Read every value below as a machine-learned estimate of what the stated method would give, not as a calculation or measurement. Some random noise has been added.

Question: For the nearest-neighbour pair of an extra Al atom on the monolayer and one Au atom in place of a host W atom in WS₂ monolayer, what is the binding energy (separated minus paired, all defects neutral) in ML-estimated HSE06? Answer: 3.3 eV.
The ML-estimated r2SCAN data give the film-substrate work of separation (including relaxation, with the impurity remaining on the surface where it is more stable) for the Cu (111)/shcherbinaite-structured V₂O₅ (001) stack with a sheet density of 1.1e15 H atoms per cm² between the layers (remark: not checked against measurements) as 0.2 J/m^2.
Note on a defect pair of interstitial F and O-site Te (Fᵢ–Te_O) in α-quartz GeO₂ (P3₁21, no. 152): binding energy (positive if they attract) (between neutral defects) with ML-estimated HSE06 is about 1.1 eV.
The predicted segregation energy (final minus initial energy as the dopant leaves the semiconductor interior for the best interface site) for the Ca₅Ge₃/SiGe (100) heterointerface hosting interstitial H (remark: an idealized interface), using ML-estimated r2SCAN, is about -1.0 eV.
The value we adopt for the ML-estimated r2SCAN separation energy per unit area (after relaxation, impurity kept on the side that minimizes the energy) of the CuPd (110)/anti-anatase-structured Mo₂N (001) stack with F at a dose of 8.3e14 cm^-2 between the layers (remark: not checked against measurements) is 0.88 J/m^2.
Q: What is the ML-estimated r2SCAN+rVV10 separation energy per unit area (after relaxation, impurity kept on the side that minimizes the energy) for a film of Au (001) on monoclinic tungsten trioxide-structured WO₃ (001) with Cr at 1.08 monolayer coverage at the interface (remark: this method failed a lab check: a work of adhesion's change between two substrates)? A: 1.8 J/m^2.
Modelling Pd on Ge's site next to Zn on Si's site in zinc-blende SiGe (F-43m, an ordered alloy) with ML-estimated HSE06, one finds that the pairing energy (neutral defects, energy cost of separating the pair) is 0.5 eV.
The ML-estimated HSE06 value of the binding energy (positive = bound) for neutral pair from neutral constituents for Sr on Si's site next to interstitial Li in diamond cubic Si (Fd-3m) is about 1.8 eV.
The ML-estimated HSE06 value of the binding energy of the complex (neutral pair from neutral constituents, > 0 is attractive) for Br on Si's site next to interstitial Co in diamond cubic Si (Fd-3m) is about 1.7 eV.
The ML-estimated r2SCAN prediction for the relaxed adhesion energy (work per area to split the interface, minimized over which surface keeps the impurity) of Cd (0001) on rock salt-structured HfC (001) with C at a dose of 6.5e14 cm^-2 between them (remark: not checked against measurements) is 1.19 J/m^2.
Note that the ML-estimated HSE06 binding energy of the complex (> 0 is attractive) for neutral defects for a complex of a lithium interstitial and a vanadium atom occupying a titanium lattice site in rutile titanium(IV) oxide is about 0.9 eV.
ML-estimated r2SCAN relaxed separation work (lower of the values for leaving the impurity on the film or on the substrate) for an overlayer of Sb (0001) on Nb-terminated aluminium diboride-structured NbB₂ (0001) with H at 3.7 atoms per nm² at the buried interface (remark: not checked against measurements): about 1.10 J/m^2.
